a-FeHfP (atomic ratio Fe:Hf:P = 84:3:13) by ML-r²SCAN (remark: a learned potential made the glass; the modulus is about 15% above a fully relaxed glass's) → elastic modulus 145 GPa
orthorhombic CsY2Se4 (space group Cmcm, no. 63) by ML-r²SCAN+rVV10 → heat of formation -1.93 eV per atom